These calculated values have been blurred a little, so none is exact

Q: What does approximate HSE06 give for Lu at a site normally held by Hf with a single Mg atom replacing Hf as its nearest neighbour in monoclinic HfO2 [P21/c] (remark: the host may rearrange around Lu_Hf–Mg_Hf(+2); the host may rearrange around Lu_Hf–Mg_Hf(+1))?
A: The +2/+1 thermodynamic level (from VBM) is 1.14 eV.

Q: What does approximate r2SCAN give for the interstitial H atom carrying total charge +1 in C (diamond-cubic)?
A: The energy barrier for diffusion (excluding formation) (in all three dimensions) is 0.4 eV.

Task: estimate the approximate HSE06 result for a complex of Mg substituting for Al and N substituting for O in θ-Al2O3 [C2/m].
Answer: transition level above valence band (+2/+1) 0.95 eV

Q: What does approximate HSE06 give for Si substituting for N beside Ge at a Si site in beta-Si3N4 [P63/m] (remark: Ge_Si–Si_N(+1) can rearrange into a lower defect; the host may rearrange around Ge_Si–Si_N(+1); Ge_Si–Si_N can rearrange into a lower defect)?
A: The reaction energy gain for Ge_Si(0) + Si_N(+1) → Ge_Si–Si_N(+1) is 1.15 eV.

Task: estimate the approximate HSE06 result for the nearest-neighbour pair of a single C vacancy and an empty C lattice site in 3C-SiC.
Answer: binding energy with the Fermi level at the conduction band's bottom 1.39 eV

Task: estimate the approximate HSE06 result for the 1NN complex of a vacancy on the O sublattice with a single Ge atom replacing La in hexagonal La2O3.
Answer: +3/+1 level below the conduction band minimum 2.51 eV

Task: estimate the approximate HSE06 result for the +2 state of the Zn interstitial in SnO (tetragonal).
Answer: migration enthalpy (within the (0 0 1) plane) 0.76 eV

Task: estimate the approximate HSE06 result for the Ge_Si-S_O complex in α-quartz SiO2.
Answer: +1/0 level relative to the VBM 1.21 eV

Q: What does approximate HSE06 give for an empty Si lattice site next to substitutional P on the Si site in HfSiO4 [I41/amd] (remark: P_Si–v_Si(-3) may not be converged; P_Si–v_Si can rearrange into a lower defect)?
A: The transition level above valence band (0/-3) is 3.03 eV.

Task: estimate the approximate r2SCAN result for beryllium migration by the vacancy mechanism in MgO [Fm-3m] (rock-salt, on Mg's site, paired with a vacancy of Mg, charge -2).
Answer: kinetic barrier to long-range diffusion (in all three dimensions) 1.7 eV

Task: estimate the approximate HSE06 result for the Al_Si-Na_i pair in silicon.
Answer: neutral binding energy 2.11 eV

Task: estimate the approximate HSE06 result for Sb on the Ge site next to Si in place of one Ge atom in rutile GeO2 [P42/mnm].
Answer: Fermi-level-dependent binding energy at the valence band's top 0.27 eV

Q: What does approximate HSE06 give for a Ga_Al substitution next to a Zr_Al substitution in wurtzite AlN [P63mc]?
A: The transition level above valence band (0/-1) is 5.53 eV.

Q: What does approximate HSE06 give for interstitial Ge atoms carrying total charge 0 in WSe2 [P63/mmc] (bulk 2H, unpaired electrons: 2) (remark: r2SCAN's barrier changed by -0.14 eV from the smaller supercell to the larger, so it may not be converged in the cell's size; If the spin changes on the way, to 0 unpaired electrons, the barrier in r2SCAN could be as low as 0.63 eV; If the spin changes on the way, to 0 unpaired electrons, the barrier in HSE06 could be as low as 0.56 eV)?
A: The energy barrier for diffusion (excluding formation) (within the (0 0 1) plane) is 0.95 eV.

Q: What does approximate HSE06 give for C on O's site next to Ti on Zr's site in monoclinic ZrO2?
A: The +2/-2 thermodynamic level (from VBM) is 3.2 eV.

Q: What does approximate HSE06 give for a nearest-neighbor pair of an extra, interstitial H atom and a F_i interstitial in wurtzite GaN (remark: F_i–H_i can rearrange into a lower defect; F_i can rearrange into a lower defect)?
A: The binding energy (positive if they attract) (F_i(0) + H_i(+1) → F_i–H_i(+1)) is 0.99 eV.